Estimates for ideal, clean interfaces

{"compound": "anti-ThCr2Si2-type Gd2BiO2 (103)/trigonal Te (10-10) interface", "method": "ML-estimated r²SCAN+rVV10", "remark": "this method failed a lab check: work of separation", "work of separation (WoS) [J/m²]": 0.7}
{"compound": "Pm-3m ScPt(110) on Im-3m Fe(100)", "method": "ML-estimated r²SCAN+rVV10", "work of separation (WoS) [J/m²]": 3.2}
{"compound": "ζ-Fe2N-type V2C (110)/3C-Ag (111) interface", "method": "ML-estimated r²SCAN+rVV10", "work of separation (WoS) [J/m²]": 2.9}
{"compound": "Pd (111) on TaSi2 (11−21)", "method": "ML-estimated r²SCAN+rVV10", "remark": "this method has passed no lab check, and failed one on pairs that react", "interfacial cleavage energy [J/m²]": 4.6}
{"compound": "body-centered cubic V (110)/tetragonal La2O2Te (101) interface", "method": "ML-estimated r²SCAN+rVV10", "remark": "this method failed a lab check: work of separation", "work of separation (WoS) [J/m²]": 1.3}
{"compound": "I4/mmm Sr4As2O(101) on Fm-3m BaF2(111)", "method": "ML-estimated r²SCAN+rVV10", "work of separation (WoS) [J/m²]": 0.6}
{"compound": "rhombohedral MoS2 (0001)/corundum-type Cr2O3 (0001) interface", "method": "ML-estimated r²SCAN+rVV10", "work of separation (WoS) [J/m²]": 0.5}
{"compound": "hexagonal Be (10-11)/cubic LaRh2 (111) interface", "method": "ML-estimated r²SCAN+rVV10", "work of separation (WoS) [J/m²]": 2.8}
{"compound": "trigonal Ti3O (0001)/hexagonal Ta2GaC (0001) interface", "method": "ML-estimated r²SCAN+rVV10", "work of separation (WoS) [J/m²]": 5.2}
{"compound": "Zn (0001) on Co-terminated CoSi (111)", "method": "ML-estimated r²SCAN+rVV10", "remark": "this method has passed no lab check, and failed one on pairs that react", "interfacial cleavage energy [J/m²]": 2}
{"compound": "cubic Laves phase NdMg2 (111)/orthorhombic CuTe (001) interface", "method": "ML-estimated r²SCAN+rVV10", "work of separation (WoS) [J/m²]": 1.7}
{"compound": "tetragonal CuMnAs (001)/tetragonal Y2BiO2 (001) interface", "method": "ML-estimated r²SCAN+rVV10", "work of separation (WoS) [J/m²]": 2.6}
{"compound": "tetragonal ZrAl3 (001)/tetragonal CdSnP2 (100) interface", "method": "ML-estimated r²SCAN+rVV10", "remark": "this method failed a lab check: work of separation", "work of separation (WoS) [J/m²]": 1.7}
{"compound": "Imm2 Cu2SnTe3(010) on C2221 Y3TaO7(100)", "method": "ML-estimated r²SCAN+rVV10", "remark": "this method failed a lab check: work of separation", "work of separation (WoS) [J/m²]": 0.8}
{"compound": "cubic NiAl (110)/emplectite BiCuS2 (100) interface", "method": "ML-estimated r²SCAN+rVV10", "remark": "this method failed a lab check: work of separation", "work of separation (WoS) [J/m²]": 1.5}
{"compound": "Bi(0001) on GaPO4(01−12) (berlinite structure)", "method": "ML-estimated r²SCAN+rVV10", "remark": "this method failed a lab check: a work of adhesion's change between two substrates", "interfacial cleavage energy [J/m²]": 0.3}
{"compound": "rutile-type IrO2 (110)/cubic YZn (100) interface", "method": "ML-estimated r²SCAN+rVV10", "work of separation (WoS) [J/m²]": 5.7}
{"compound": "hexagonal NiAs (10-11)/cubic NiMnSb (111) interface", "method": "ML-estimated r²SCAN+rVV10", "work of separation (WoS) [J/m²]": 3.1}
{"compound": "CuPd(110) on Si-ended Mo3Si(110) (A15 structure)", "method": "ML-estimated r²SCAN+rVV10", "remark": "this method has passed no lab check, and failed one on pairs that react", "interfacial cleavage energy [J/m²]": 3.8}
{"compound": "P4/mbm V3B2(110) on Fm-3m VH2(111)", "method": "ML-estimated r²SCAN+rVV10", "work of separation (WoS) [J/m²]": 4.2}
{"compound": "P42/mnm ZnSb2O6(100) on Fm-3m SnTe(100)", "method": "ML-estimated r²SCAN+rVV10", "work of separation (WoS) [J/m²]": 0.9}
{"compound": "hexagonal Nb3S4 (10-10)/trigonal La2O3 (0001) interface", "method": "ML-estimated r²SCAN+rVV10", "remark": "this method failed a lab check: work of separation", "work of separation (WoS) [J/m²]": 1.3}
{"compound": "hexagonal Pt2Si3 (0001)/monoclinic Ta2Se3 (10-1) interface", "method": "ML-estimated r²SCAN+rVV10", "work of separation (WoS) [J/m²]": 0.9}
{"compound": "hexagonal K3P (10-10)/trigonal GeO2 (10-10) interface", "method": "ML-estimated r²SCAN+rVV10", "work of separation (WoS) [J/m²]": 2}
{"compound": "cubic Xe (110)/tetragonal AgInSe2 (110) interface", "method": "ML-estimated r²SCAN+rVV10", "work of separation (WoS) [J/m²]": 0.2}
{"compound": "cubic La2O3 (110)/cubic PbS (110) interface", "method": "ML-estimated r²SCAN+rVV10", "work of separation (WoS) [J/m²]": 0.9}
{"compound": "B1 MgO (100)/rhombohedral Bi2Se3 (0001) interface", "method": "ML-estimated r²SCAN+rVV10", "work of separation (WoS) [J/m²]": 0.3}
{"compound": "Pu2C3-type Y2C3 (100)/TiSi2 (010) (Cmcm) interface", "method": "ML-estimated r²SCAN+rVV10", "work of separation (WoS) [J/m²]": 2.7}
{"compound": "hexagonal MgB2 (10-10)/orthorhombic PdGe (011) interface", "method": "ML-estimated r²SCAN+rVV10", "work of separation (WoS) [J/m²]": 2.2}
{"compound": "TaN (10-10) (P-6m2)/orthorhombic Nb2C (100) interface", "method": "ML-estimated r²SCAN+rVV10", "work of separation (WoS) [J/m²]": 3}
{"compound": "cubic Laves phase PrMg2 (100)/NaCl-type GdSb (100) interface", "method": "ML-estimated r²SCAN+rVV10", "work of separation (WoS) [J/m²]": 2}
{"compound": "cubic ThN (100)/hexagonal YSi2 (10-10) interface", "method": "ML-estimated r²SCAN+rVV10", "work of separation (WoS) [J/m²]": 1.9}